Approximate values from a learned model for materials that may not exist (not calculations).

According to ML-r²SCAN+rVV10, the cesium erbium lithium telluride CsEr<sub>2</sub>Li<sub>3</sub>Te<sub>5</sub> (space group No. 63) (absolute temperature 300 K) has a lattice contribution to the thermal diffusivity of 0.98 mm²/s.
At the ML-r2SCAN level, ScMoO<sub>4</sub>F (space group No. 14) (absolute temperature 300 K) shows a percentage contribution of four-phonon processes to the scattering of heat-carrying phonons of 15.1.
According to ML-r2SCAN, the Cr-Co-Os-Rh compound CrCo<sub>5</sub>OsRh<sub>7</sub> (space group No. 225) has a reflectance (λ = 650 nm) of 70.9 %.
According to ML-r²SCAN+U, the strontium titanium oxide Sr<sub>3</sub>Ti<sub>2</sub>O<sub>7</sub> (space group No. 139) (absolute temperature 300 K) has a 90% thermal conductivity accumulation frequency of 367 cm⁻¹.